{"compound": "ScLuO3", "space_group": "#148", "method": "ML-r2SCAN", "ε∞": 4.19}
{"compound": "GdLaFeWO6", "space_group": "#1", "method": "ML-HSE06", "ε∞": 5.23}
{"compound": "Sr2FeNbO6", "space_group": "#14", "method": "ML-HSE06", "ε∞": 4.75}
{"compound": "Pb2V2O7", "space_group": "#12", "method": "ML-r2SCAN", "ε∞": 4.81}